Rough figures, taken from calculations and perturbed at random

baddeleyite (ZrO₂), complex of N at the O position and the O vacancy by approximate HSE → donor level (0/+1) above Ev 4.1 eV
hexagonal GaN, complex of Cd at the Ga position and Sn at the Ga position by approximate HSE → binding energy (Cd(Ga)⁻¹ + Sn(Ga)⁺¹ -> (Cd(Ga)-Sn(Ga))⁰, positive means attraction) 0.32 eV
4H-SiC (P6₃mc, hexagonal), complex of N at the C position and a Si antisite on the C site by approximate HSE → binding energy (N(C)⁺¹ + Si(C)⁰ + 2 e⁻ -> (N(C)-Si(C))⁻¹, positive means attraction) -0.21 eV
α-Al₂O₃ (R3̄c, rhombohedral), complex of Mg at the Al position and the Al vacancy by approximate HSE (remark: Mg_Al–v_Al(-4) may not be converged; Mg_Al–v_Al can rearrange into a lower defect) → transition level (-4/-3) above Ev 2.53 eV
ZnO (P6₃mc, hexagonal), Taᵢ migration, wurtzite, charge state +3 by approximate r²SCAN (remark: In r2SCAN a form with the displaced host atom further from the guest, or the host further rearranged, lies up to 0.6 eV below the lowest compact form; In r2SCAN, at the highest saddle, a mostly filled level lies 0.18 eV above the host's conduction edge, so with that method's gap the defect may not hold this charge there) → migration energy for two-dimensional diffusion in the (0 0 1) plane 1.47 eV
monoclinic HfO₂, complex of F at the O position and S at the O position by approximate HSE (remark: a level of F_O–S_O may be missing) → transition level (-1/+1) above Ev 5.47 eV
bixbyite In₂O₃, Mg at the In position by approximate HSE → acceptor level (-1/0) above Ev 0.71 eV
wurtzite AlN (P6₃mc, hexagonal), complex of C at the N position and O at the N position by approximate HSE → transition level (-2/0) above Ev 5.35 eV